Approximate values: calculated results with some random noise added.

Question: For ZnSe(110) [F4̄3m]/HfO₂(110) [Fm3̄m], what is the valence band offset Ev(ZnSe) − Ev(HfO₂) in approximate r2SCAN+rVV10 with HSE06 band edges? Answer: 2.1 eV.
Note on RbLuSe₂(0001) [R3̄m]/Ba₂HfS₄(001) [I4/mmm]: valence band offset Ev(RbLuSe₂) − Ev(Ba₂HfS₄) with approximate r2SCAN+rVV10 with HSE06 band edges is about 1.82 eV.
Modelling C2/c ZnSiO3(110) on Fm-3m ZrO2(111) with approximate r2SCAN+rVV10 with HSE06 band edges, one finds that the valence band offset Ev(ZnSiO₃) − Ev(ZrO₂) is about -1.1 eV.
The valence band offset Ev(PbS) − Ev(Ca₂AsI) for Fm-3m PbS(111) on R-3m Ca2AsI(0001), according to approximate r2SCAN+rVV10 with HSE06 band edges, is 0.7 eV.
If you need the valence band offset Ev(TaON) − Ev(CaZn₂As₂) for TaON(100) [P2₁/c]/CaZn₂As₂(0001) [P3̄m1], approximate r2SCAN+rVV10 with HSE06 band edges gives -3.23 eV.
With the approximate r2SCAN+rVV10 with HSE06 band edges functional, the valence band offset Ev(Lu₂Ti₂O₇) − Ev(ZnAl₂S₄) for Lu₂Ti₂O₇(110) [Fd3̄m]/ZnAl₂S₄(110) [Fd3̄m] works out to about -1.84 eV.
Going by approximate r2SCAN+rVV10 with HSE06 band edges, the valence band offset Ev(MgAs₄) − Ev(SnTe) for MgAs₄(100) [P4₁2₁2]/SnTe(110) [Fm3̄m] should be -0.5 eV.
Note that the approximate r2SCAN+rVV10 with HSE06 band edges valence band offset Ev(Ca₂Ge) − Ev(ZrSe₂) for Ca₂Ge(100) [Pnma]/ZrSe₂(0001) [P3̄m1] is 0.54 eV.
Entry for SrMoO₄(001) [I4₁/a]/AgAuF₄(100) [I4/mcm]: approximate r2SCAN+rVV10 with HSE06 band edges valence band offset Ev(SrMoO₄) − Ev(AgAuF₄) = -0.19 eV.
System: Ba₃MgNb₂O₉(112̄0) [P3̄m1]/HfS₃(001) [P2₁/m]; functional: approximate r2SCAN+rVV10 with HSE06 band edges; valence band offset Ev(Ba₃MgNb₂O₉) − Ev(HfS₃): -0.26 eV.
We report the approximate r2SCAN+rVV10 with HSE06 band edges valence band offset Ev(RbNdSe₂) − Ev(AlF₃) for RbNdSe₂(101̄1) [R3̄m]/AlF₃(112̄0) [R3̄c] (remark: 4f levels left out) as 6.5 eV.
The valence band offset Ev(ZrO₂) − Ev(AlPO₄) that approximate r2SCAN+rVV10 with HSE06 band edges assigns to ZrO₂(110) [Fm3̄m]/AlPO₄(101̄0) [P3₁21] is 2.44 eV.
Checked the approximate r2SCAN+rVV10 with HSE06 band edges valence band offset Ev(Sb₂S₃) − Ev(BaMoO₄) for Sb₂S₃(100) [Pnma]/BaMoO₄(001) [I4₁/a] and got 2.57 eV.
Entry for KLaO₂(0001) [R3̄m]/Ta₂O₅(110) [C2/c]: approximate r2SCAN+rVV10 with HSE06 band edges valence band offset Ev(KLaO₂) − Ev(Ta₂O₅) = -0.2 eV.
Evaluating the valence band offset Ev(LaYO₃) − Ev(OsSb₂) for Pnma LaYO3(100) on Pnnm OsSb2(010) with approximate r2SCAN+rVV10 with HSE06 band edges gives about -1.36 eV.
